Properties predicted by machine learning for possibly hypothetical materials (not first-principles results):

ML-r2SCAN+rVV10 with HSE06 band edges gives Zn (10-10)/1L antimonene (remark: this method failed a lab check) an n-SBH of 0.8 eV.